Surrogate-model predictions

Calculations on Ca4As2O(001) deposited on ruthenium ditelluride (100) with surrogate r2SCAN+rVV10 yield a work of interfacial separation of 0.61 J/m². Calculations on LaMg3(110) deposited on Sc3InN(100) with surrogate r2SCAN+rVV10 yield a work of interfacial separation of 1.84 J/m². With surrogate r2SCAN+rVV10, we obtain for LiPb(11-20) deposited on lead fluoride (111) (remark: this method failed a lab check: work of separation) a work of interfacial separation of 0.82 J/m². Calculations on dicobalt boride (101) deposited on pentatungsten trisilicide (110) with surrogate r2SCAN+rVV10 yield a work of interfacial separation of 4.99 J/m². With surrogate r2SCAN+rVV10, we obtain for bismuth(01-12) deposited on YCu5(11-21) a work of interfacial separation of 2 J/m². Calculations on F-43m ZnS(110) on Pnma ThSe2(100) with surrogate r2SCAN+rVV10 yield a work of interfacial separation of 0.26 J/m². Calculations on cadmium(0001) deposited on YIr2(111) with surrogate r2SCAN+rVV10 yield a work of interfacial separation of 2.41 J/m². Calculations on calcium(111) deposited on lanthanum hexaboride (111) (calcium hexaboride type) with surrogate r2SCAN+rVV10 (remark: this method has passed no lab check, and failed one on pairs that react) yield a work of separation (WoS) of 1.63 J/m².